Output of a DFT surrogate for real and hypothetical materials (not simulated directly)

(010) C5H8S2 surface in P2_1/c by ML-DFT-r2SCAN => surface energy 0.1 J/m2
amorphous 36.6Ta2O5·47.3SiO2·16La2O3 by ML-r2SCAN+rVV10 (remark: a learned potential made the glass) => density 5.9 g/cm³
Bi2SeS2 in R-3m by ML-DFT-HSE06 => estimated band gap 1.3 eV
Th2ScTi3Si2 in Pm by ML-DFT-r2SCAN => estimated band gap 0.0 eV
MgHgF4 in P2_1/c by ML-DFT-r2SCAN => formation energy -2.7 eV/atom
a-Ga6Ge1Sb5S88 by an ML model of a learned potential => density 2.4 g/cm³
Ni8Rh15TiO32 in P1 by ML-r2SCAN+U => shear modulus 59 GPa
Ir(111) deposited on Co2Si-type Ni2Si(101) by ML-r2SCAN+rVV10 (remark: this method failed a lab check) => work of separation 4.5 J/m²